KBa2GaO4 [Pnma], at 300 K by ML-r²SCAN+U → c-axis phonon thermal conductivity k_ph 1.14 W m-1 K-1
FeO2 [C2/c], at 300 kelvin by ML-r²SCAN+U → c-axis phonon thermal conductivity k_ph 21.0 W m-1 K-1
Sr2SnO3Cl2 [I4/m], at 300 K by ML-r²SCAN → c-axis phonon thermal conductivity k_ph 1.40 W m-1 K-1
BaYMn5O12 [P-31c], at 300 kelvin by ML-r²SCAN+U → c-axis phonon thermal conductivity k_ph 3.53 W m-1 K-1
CuP4Se3I [Cmce], at 300 kelvin by ML-r²SCAN+rVV10 → c-axis phonon thermal conductivity k_ph 0.65 W m-1 K-1
Sr3P3N7 [I4mm], at 300 kelvin by ML-r²SCAN → c-axis phonon thermal conductivity k_ph 6.8 W m-1 K-1
MgAlF4 [Cmmm], at 300 kelvin by ML-r²SCAN+U → c-axis phonon thermal conductivity k_ph 12.9 W m-1 K-1
Pd2VO4 [C2/c], at 300 kelvin by ML-r²SCAN+U → c-axis phonon thermal conductivity k_ph 16.4 W m-1 K-1
AlSbO4 [Cmmm], at 300 kelvin by ML-r²SCAN → c-axis phonon thermal conductivity k_ph 59 W m-1 K-1
CaW2O6 [C2/m], at 300 K by ML-r²SCAN+U → c-axis phonon thermal conductivity k_ph 3.8 W m-1 K-1
Mg2ZnS3 [R-3], at 300 kelvin by ML-r²SCAN → c-axis phonon thermal conductivity k_ph 7.0 W m-1 K-1
RbZnPO4 [P21/c], at 300 K by ML-r²SCAN → c-axis phonon thermal conductivity k_ph 0.69 W m-1 K-1
Ba2GaCu2As3O10 [Cmcm], at 300 kelvin by ML-r²SCAN → c-axis phonon thermal conductivity k_ph 1.35 W m-1 K-1
Y2HfO5 [C2/c], at 300 kelvin by ML-r²SCAN → c-axis phonon thermal conductivity k_ph 3.29 W m-1 K-1
Cs4CaBr6 [R-3c], at 300 kelvin by ML-r²SCAN+rVV10 → c-axis phonon thermal conductivity k_ph 0.42 W m-1 K-1
LaGaO3 [Cmcm], at 300 kelvin by ML-r²SCAN → c-axis phonon thermal conductivity k_ph 3.6 W m-1 K-1
SrPa2O6 [P-31m], at 300 kelvin by ML-r²SCAN → c-axis phonon thermal conductivity k_ph 3.12 W m-1 K-1
Ge8Se5S5O6 [Pm], at 300 kelvin by ML-r²SCAN → c-axis phonon thermal conductivity k_ph 0.97 W m-1 K-1
SrNi2O3 [I41/amd], at 300 K by ML-r²SCAN → c-axis phonon thermal conductivity k_ph 3.29 W m-1 K-1
ordered MgGeSb1.5As0.5 [C2], at 300 kelvin by ML-r²SCAN+rVV10 → c-axis phonon thermal conductivity k_ph 8.7 W m-1 K-1
CuHg2InS4 [I-42m], at 300 kelvin by ML-r²SCAN → c-axis phonon thermal conductivity k_ph 0.91 W m-1 K-1
BaZn(SO4)2 [R-3], at 300 kelvin by ML-r²SCAN → c-axis phonon thermal conductivity k_ph 1.75 W m-1 K-1
SrBPO5 [P3_121], at 300 kelvin by ML-r²SCAN → c-axis phonon thermal conductivity k_ph 3.20 W m-1 K-1
MnGe3S8F48 [C2/m], at 300 kelvin by ML-r²SCAN → c-axis phonon thermal conductivity k_ph 0.54 W m-1 K-1
C2H6KN4O4P [Fdd2], at 300 kelvin by ML-r²SCAN → c-axis phonon thermal conductivity k_ph 1.05 W m-1 K-1
ordered GaSb0.5As0.5 [I-42d], at 300 kelvin by ML-r²SCAN → c-axis phonon thermal conductivity k_ph 22.0 W m-1 K-1
Mg2V3CuH8F4 [Cmcm], at 300 kelvin by ML-r²SCAN+U → c-axis phonon thermal conductivity k_ph 5.0 W m-1 K-1
GdAgO2 [R-3m], at 300 kelvin by ML-r²SCAN → c-axis phonon thermal conductivity k_ph 13.7 W m-1 K-1
K2AgP [Cmcm], at 300 kelvin by ML-r²SCAN+rVV10 → c-axis phonon thermal conductivity k_ph 2.20 W m-1 K-1
ordered Ba7.5Ca4.5Bi3AsN4 [P2_1/m], at 300 kelvin by ML-r²SCAN+rVV10 → c-axis phonon thermal conductivity k_ph 0.77 W m-1 K-1
lanarkite-type Pb2O(SeO4), at 300 kelvin by ML-r²SCAN → c-axis phonon thermal conductivity k_ph 0.84 W m-1 K-1
LaZnPO [R-3m], at 300 K by ML-r²SCAN → c-axis phonon thermal conductivity k_ph 6.5 W m-1 K-1